README: all listed values are machine-learned estimates of what the stated method would give and should not be cited as calculations or measurements. Some random noise has been added.

In the case of Fe substituting for Al next to a single C atom replacing N in AlN, the defect-pair binding energy (all species neutral, positive for attraction) from ML-predicted HSE06 is 2.2 eV.
ML-predicted HSE06 puts the association energy (energy released on pairing, with all species neutral) for an empty C lattice site next to one Zr atom in an interstitial position in 4H-SiC at 4.5 eV.
We consider the first-neighbour pair formed by the Al-on-Ge substitution and Ru occupying one Si site in SiGe (F-43m), for which the ML-predicted HSE06 binding energy (neutral pair relative to its separate neutral parts, positive if bound) is about -0.1 eV.
The ML-predicted HSE06 prediction for the incremental binding energy (separate cluster and interstitial minus the combined complex, all neutral) of germanium containing the Pt interstitial attached to a monovacancy with two Al substituted in its first shell is 4.0 eV.
Entry for C on the P sublattice with Br on the P sublattice as its nearest neighbour in GaP (F-43m): ML-predicted HSE06 pair stabilization energy (energy saved by combining two neutral defects into a neutral complex) = about 1.95 eV.
Applied to the Si-on-Ge substitution in the interfacial region of Hf3Ge2/Ge(110) (remark: an idealized interface), ML-predicted r2SCAN gives the segregation energy (best interface site versus semiconductor bulk, negative values favour pile-up) as about -0.13 eV.
Applied to a defect pair in Si (Fd-3m) with Ge on a host lattice site next to Pt occupying one Si site, ML-predicted HSE06 gives the pair binding energy (neutral charge states, negative if unbound) as 0.1 eV.
Entry for a substitutional C atom at the buried interface of IrSn-covered Si(001) (remark: an idealized interface): ML-predicted r2SCAN segregation energy = -0.4 eV.
Next is an overlayer of Ni(001) on SrF2(111) (fluorite structure) with an amount of C equivalent to 0.25 ML at the buried interface (remark: this method failed a lab check: a work of adhesion's change between two substrates), where ML-predicted r2SCAN+rVV10 puts the interfacial work of separation (both surfaces relaxed, impurity retained by the one that binds it more strongly) at about 0.5 J/m².
